Properties predicted by machine learning for real and hypothetical materials

crystal & space group & system & method & remark & result \\
\hline
NaNb4Ag3O12 & Ibam & - & ML-HSE06 hybrid DFT & - & electronic contribution to the dielectric constant 5.66 \\
LiIn(TiN2)2 & Pbcn & (011) surface & ML-r2SCAN meta-GGA & - & surface energy 1.29 J/m² \\
CaBi2 on AlGaAs2(001) & - & - & ML-r2SCAN meta-GGA & - & interface energy E$_{int}$ -0.18 J/m² \\
Ga2TeS2 & Cc & N on S's site, in the growth that favours it most & ML-r²SCAN+rVV10 with HSE06 band edges & further charges may be stable & midgap formation energy 1.51 eV \\
amorphous Al$_{0.63}$Y$_{0.28}$Si$_{0.09}$O$_{0.633}$N$_{0.608}$ & - & - & ML-r²SCAN+rVV10 & a learned potential made the glass & density 3.78 g cm⁻³ \\
Pt$_3$Cu gate electrode on Al$_2$O$_3$ & - & - & ML-r2SCAN meta-GGA & a learned potential made the glass & work of separation W$_{sep}$ without relaxation 1.35 J/m² \\
CaIr$_2$P$_2$ & P3$_2$21, no. 154 & - & ML-r²SCAN and r²SCAN+rVV10 & - & static ε$_r$ 46.0 \\
amorphous Hf75Al25 oxynitride with 48% N & - & - & ML-r²SCAN with HSE06's shift & a learned potential made the glass; this method failed a lab check & estimated Tauc gap 3.43 eV \\
BaSr$_2$MgSe$_4$ & P2/m, no. 10 & - & ML-r²SCAN+rVV10 & without LO-TO splitting & highest optical phonon frequency at Γ 212 1/cm \\
amorphous H24Si33N23C20 at 2.561 g/cm³ & - & - & ML-r²SCAN+rVV10 & a learned potential made the glass & formation energy -0.38 eV atom⁻¹ \\
Ag$_2$CdZn$_3$Ga$_2$S$_8$ & P1, no. 1 & La on the Zn site & ML-HSE06 hybrid DFT & further charges may be stable & (+1/0) CTL above the VBM 2.64 eV \\
amorphous Fe30Co37P15Al18 & - & - & ML-r2SCAN meta-GGA & a learned potential made the glass & formation energy -0.20 eV atom⁻¹ \\